Machine-learning estimates for materials that may not exist (not simulated directly):

Within ML-r2SCAN with HSE06 band edges, the Al_Zn defect in wurtz-stannite Cu₂ZnSiS₄ (growth conditions giving the lowest defect formation energy) (remark: further charges may be stable) is found to have a formation energy ΔEf with the Fermi level at the center of the bandgap of 1.00 eV.
The N_S defect in BiAl₂S₄ [P4/nnc, no. 126] (growth conditions giving the lowest defect formation energy) was studied in ML-r2SCAN with HSE06 band edges (remark: further charges may be stable), where its formation energy ΔEf with the Fermi level at the center of the bandgap equals 1.91 eV.
The O_P defect in BaGe₂P₂ [P4₂mc, no. 105] (growth conditions giving the lowest defect formation energy) was studied in ML-r2SCAN with HSE06 band edges (remark: further charges may be stable), where its formation energy ΔEf with the Fermi level at the center of the bandgap equals 1.97 eV.
The Siᵢ defect in Cu₂SiS₃ [Cmc2₁, no. 36] (growth conditions giving the lowest defect formation energy) was studied in ML-r2SCAN with HSE06 band edges (remark: further charges may be stable), where its formation energy ΔEf with the Fermi level at the center of the bandgap equals 3.51 eV.